Task: estimate the ML-r²SCAN+rVV10 result for a two-layer Ta4Ru2PtSe12 slab (remark: this method failed a lab check).
Answer: energy per unit area required to separate the layers 0.347 J/m^2

Q: What does ML-r²SCAN+rVV10 give for a two-layer TaS4I slab (remark: this method failed a lab check)?
A: The energy per unit area required to separate the layers is 0.254 J/m^2.